Neural-network predictions for possibly hypothetical materials (not simulated directly):

[ML-r²SCAN with HSE06 band edges] CaFr2O2 (P-3m1), Tb on Ca's site, in the growth that favours it most (remark: further charges may be stable): formation energy with the Fermi level at midgap = -0.58 eV
[ML-r²SCAN+rVV10] C22H14Cl2F4Zr6O2Sr (#5): formation energy = -0.91 eV atom⁻¹
[ML-DFT-HSE06] amorphous Ge29Si9Se36Te26 (remark: a learned potential made the glass): predicted band gap excluding tail states = 1.72 eV
[ML-r²SCAN+rVV10] VSb2 homobilayer (remark: this method failed a lab check): separation energy per unit area = 0.420 J/m^2